Crystal  Functional  Remark  Separation energy per unit area [J/m^2]
bilayer Zr2AsTe2  ML-r2SCAN+rVV10  this method failed a lab check  0.359